Estimates for ideal, clean interfaces

{"formula": "Pm-3m Cu3Au(100) deposited on Fm-3m Rh(100)", "xc": "surrogate r²SCAN+rVV10", "work of separation [J/m²]": 5.04}
{"formula": "Pb(001) on VB(101) (CrB structure)", "xc": "surrogate r²SCAN+rVV10", "remark": "this method has passed no lab check, and failed one on pairs that react", "work of separation [J/m²]": 1.69}
{"formula": "Pnma Ca3AsN(100) deposited on P4/nmm BaHBr(001)", "xc": "surrogate r²SCAN+rVV10", "work of separation [J/m²]": 0.27}
{"formula": "Li(110) in contact with MoSi2(001)", "xc": "surrogate r²SCAN+rVV10", "remark": "this method has passed no lab check, and failed one on pairs that react", "work of separation [J/m²]": 2.29}
{"formula": "I4/mcm Cr5B3(001) deposited on I4/mmm Gd2BiO2(001)", "xc": "surrogate r²SCAN+rVV10", "work of separation [J/m²]": 3.83}
{"formula": "Pm-3m SrMg(110) deposited on I41/amd Mo2N(001)", "xc": "surrogate r²SCAN+rVV10", "work of separation [J/m²]": 2.09}
{"formula": "P63/mmc Nb2GaC(0001) deposited on F-43m BP(111)B", "xc": "surrogate r²SCAN+rVV10", "remark": "this method failed a lab check: work of separation", "work of separation [J/m²]": 3.91}
{"formula": "Ca(001) on SiO2(101) (α-cristobalite structure)", "xc": "surrogate r²SCAN+rVV10", "remark": "this method failed a lab check: a work of adhesion's change between two substrates", "work of separation [J/m²]": 0.56}
{"formula": "R-3m Bi(0001) deposited on P-3m1 Sm2O2Se(01-11)", "xc": "surrogate r²SCAN+rVV10", "remark": "this method failed a lab check: work of separation", "work of separation [J/m²]": 0.24}
{"formula": "NiAl(110) on V-ended V2AlC(0001) (211 MAX structure)", "xc": "surrogate r²SCAN+rVV10", "remark": "this method has passed no lab check, and failed one on pairs that react", "work of separation [J/m²]": 4.42}
{"formula": "Pm-3m NdZn(110) deposited on Fd-3m Lu2Ti2O7(110)", "xc": "surrogate r²SCAN+rVV10", "remark": "this method failed a lab check: work of separation", "work of separation [J/m²]": 1.34}
{"formula": "P3121 Te(10-10) deposited on F-43m InAs(100)", "xc": "surrogate r²SCAN+rVV10", "work of separation [J/m²]": 0.73}
{"formula": "Pbcn CaNb2O6(100) deposited on R-3 CaPtF6(01-12)", "xc": "surrogate r²SCAN+rVV10", "work of separation [J/m²]": 0.76}
{"formula": "Pnma IrSi(011) on Pm-3m TmMg(110)", "xc": "surrogate r²SCAN+rVV10", "work of separation [J/m²]": 3.58}
{"formula": "Fd-3m ZrMo2(111) deposited on F-43m InSb(111)B", "xc": "surrogate r²SCAN+rVV10", "remark": "this method failed a lab check: work of separation", "work of separation [J/m²]": 3.27}
{"formula": "C2/m Pt3Si(110) deposited on P63/m Ti3Se4(10-10)", "xc": "surrogate r²SCAN+rVV10", "work of separation [J/m²]": 2.01}